La2O2(O2) (Amm2) by ML-r2SCAN => hydrostatic bulk modulus 110 GPa